ML-RPBE gives FePt2 (11-24) (space group #147) a ΔE_N (RPBE) of 0.41 eV.